Surrogate-model predictions.

compound & functional & remark & n-type Schottky barrier [eV] \\
\hline
1L MoSSe (S side down) supported on Td-WTe₂ & ML-r²SCAN+rVV10 with HSE06 band edges & this method failed a lab check & 0.33 \\